# Approximate values from a learned model for real and hypothetical materials (not simulated directly)

When ZrRu2 on a Si(110) substrate is calculated with ML-r2SCAN with HSE06 band edges (remark: this method failed a lab check), the electron barrier height is 0.43 eV.

We ran ML-r2SCAN meta-GGA on Ag2Ta2O7 (100) (Fd-3m) and found that its vacuum work function is 6.46 eV.

We ran ML-r2SCAN meta-GGA on Sr2Zn4InSi3 (P-4m2) and found that its ħω_p is 4.30 eV.

When LaWH3 (Pnma) is calculated with ML-r2SCAN+U+rVV10, the bulk elastic modulus is 116 GPa.

We ran ML-HSE06 hybrid DFT on CaCu2F12 (P-1) and found that its estimated band gap is 2.50 eV.

When Al–Ga–O–N glass (32.2 at.% Al, 9.6 at.% Ga, 48.8 at.% O and 9.3 at.% N) is calculated with ML-r2SCAN+rVV10 (remark: a learned potential made the glass), the mass density ρm is 3.64 g/cc.

We ran ML-r2SCAN+rVV10 with HSE06 band edges on 1L-BiOI in contact with TaSe2 (remark: this method failed a lab check) and found that its electron barrier height is 0.76 eV.

When KBiIr3O10 (Cmcm) is calculated with ML-r2SCAN+rVV10, the bulk elastic modulus is 120 GPa.

We ran ML-r2SCAN+D3 on GaGeTeSe glass (atomic ratio Ga:Ge:Te:Se = 10:23:52:15) (remark: a learned potential made the glass) and found that its form. energy is -0.08 eV per atom.

We ran ML-r2SCAN+D3 on GaGeSiSe glass (atomic ratio Ga:Ge:Si:Se = 18:29:8:45) (remark: a learned potential made the glass) and found that its estimated E_gap (excl. tail states) is 1.55 eV.

We ran ML-r2SCAN+rVV10 with HSE06 band edges on Cu3Au(111)/KBr(110) and found that its electron barrier height is 2.47 eV.

When a-Mg0.5Ge0.5O0.91N0.39/4H-SiC is calculated with ML-r2SCAN with hybrid band edges (remark: a learned potential made the glass; this method failed a lab check), the conduction band discontinuity ΔEc (positive if higher in the insulator) is -0.29 eV.

When a pair of Al_Ge and Ge_Al antisite defects in LaAlGe (I41md) (charge: 0) is calculated with ML-r2SCAN meta-GGA, the E_f (close antisite pair) is 0.58 eV.

When YGa on Cd2SeTe(001) is calculated with ML-r2SCAN meta-GGA, the interface energy is -1.17 J m⁻².

We ran ML-r2SCAN+rVV10 on Hf–Al–O–N glass (32.7 at.% Hf, 4.9 at.% Al, 41.8 at.% O and 20.6 at.% N) (remark: a learned potential made the glass) and found that its mass density ρm is 9.30 g/cc.

We ran ML-r2SCAN meta-GGA on LaGeSi (116) (I-4m2) and found that its vacuum work function is 3.68 eV.

When TaAgCl2OF2 (C2) is calculated with ML-r2SCAN+rVV10, the electron effective mass m* is 3.6 m₀.

We ran ML-r2SCAN meta-GGA on Mg2In4ZrSiN8 (Pm) and found that its formation energy per atom is -0.70 eV per atom.

We ran ML-RPBE on LiTl (201) (Cmce) and found that its H adsorption energy (RPBE) is 0.10 eV.

When the trigonal MgO2H2(0001)/cubic ScNiSb(110) interface is calculated with ML-r2SCAN+rVV10 (remark: this method failed a lab check), the ideal work of separation (W_sep) is 0.53 J m⁻².

When a-ZrO2 covered by La3Ni is calculated with ML-r2SCAN meta-GGA (remark: a learned potential made the glass; this method failed a lab check), the eWF is 3.58 eV.

When the (121) surface of Ge2TeS4 (I4/m) (from the bulk band edges) is calculated with ML-r2SCAN+rVV10, the VBM depth below vacuum is 5.96 eV.

When Sr3Y2P4 (Pnma) is calculated with ML-r2SCAN meta-GGA (remark: without LO-TO splitting), the ω_max(Γ) is 317 cm⁻¹.

When Hf–Si–O–N glass (21.6 at.% Hf, 15 at.% Si, 43.7 at.% O and 19.7 at.% N) is calculated with ML-r2SCAN with HSE06's shift (remark: a learned potential made the glass; this method failed a lab check), the estimated optical gap E_opt from Tauc extrapolation is 4.10 eV.